Approximate values from a learned model for real and hypothetical materials (not first-principles results):

Formula  Symmetry  Functional  Predicted bandgap [eV]
Ni15InAlSi7O32  Cm  ML-HSE06+D3  4.50
Mg8CoAl15O32  R-3m  ML-evGW0  6.55